These calculated values have been blurred a little, so none is exact.

The binding energy E$_b$ (energy released on pairing) for p-type limit, E$_F$ = E$_v$ for a Ga-vacancy complex (VSi–GaSi) in diamond cubic silicon, according to approximate HSE06, is 1.59 eV.
The table lists the approximate r2SCAN+rVV10 with HSE06 band edges band offset VBM(MoSi$_2$N$_4$) − VBM(Mo$_{0.75}$W$_{0.25}$S$_2$) for a Mo$_{0.75}$W$_{0.25}$S$_2$/MoSi$_2$N$_4$ heterobilayer (remark: this method failed a lab check: barrier for holes) as about -0.29 eV.
The approximate r2SCAN (VASP, relaxed) result for the change in electron barrier height (ΔΦ$_B$,n) of Se in a void of the film (site 3, with 1 Ti and 6 Si as neighbours) at a contact of amorphous Ti0.50Si0.50 on Si, wide sample 2 is -0.1 eV.
The mean segregation energy ΔE$_{seg}$ per point defect that approximate r2SCAN assigns to a Mo Σ3(111) grain boundary with C at interstitial site 1 (2-fold supercell) is about -2.26 eV.
Question: For an O monovacancy adjacent to Hf incorporated on the Al sublattice (VO–HfAl) in rhombohedral perovskite lanthanum aluminum oxide, what is the trap depth E$_c$ − E$_t$ (3+/2+) in approximate HSE06? Answer: 2.97 eV.
The entry for a PtS$_2$/WSSe heterobilayer records the approximate r2SCAN+rVV10 with HSE06 band edges band offset CBM(PtS$_2$) − CBM(WSSe) as -1.11 eV.
For F on N's site next to F on N's site in wurtzite GaN (P63mc), the metastable trap depth E$_c$ − E$_t$ (+/0) expected from approximate HSE06 is 0.85 eV.
Going by approximate r2SCAN, the segregation energy E$_{seg}$ from the Si$_{0.5}$Ge$_{0.5}$ interior for Sn in place of Ge or Si at the interface of Si0.5Ge0.5 on Si(110) (0.6×10¹⁴ per cm²) (remark: the alloy is an ordered stand-in) should be -0.11 eV.
The approximate HSE06 functional places the highest transition-state energy among solute hops for the N–vacancy pair moving on the C sublattice in hexagonal silicon carbide (No. 186, 4H, +2 charge state, unpaired electrons: 1) at 4.53 eV.
Next is the β-Ga$_2$O$_3$/β-Al$_{0.5}$In$_{0.25}$Ga$_{1.25}$O$_3$ heterojunction, strained to β-Al$_{0.5}$In$_{0.25}$Ga$_{1.25}$O$_3$ (001) (remark: this method failed a lab check: barrier for holes), where approximate dielectric-dependent hybrid + SOC puts the band offset VBM(β-Ga$_2$O$_3$) − VBM(β-Al$_{0.5}$In$_{0.25}$Ga$_{1.25}$O$_3$) at -0.2 eV.
For a system consisting of monolayer GaSe/Mo (110), the approximate r2SCAN+rVV10 ideal work of separation (unrelaxed) is 1.73 J/m².
What does approximate HSE06 give for the metastable trap depth E$_c$ − E$_t$ (2-/3-) of Ca incorporated on the Hf sublattice adjacent to Ca incorporated on the Hf sublattice (CaHf–CaHf) in monoclinic hafnium dioxide (remark: the host may rearrange around Ca_Hf–Ca_Hf(-2))? about 3.37 eV.
The approximate r2SCAN+rVV10 with HSE06 band edges prediction for the band offset CBM(MoSeS) − CBM(HfSe$_2$) of a MoSeS/HfSe$_2$ heterobilayer is 0.1 eV.
For B incorporated on the C sublattice adjacent to B incorporated on the C sublattice (BC–BC) in 4H-silicon carbide (No. 186), the trap level E$_t$ − E$_v$ (0/-) at the approximate r2SCAN level of theory is 0.54 eV.
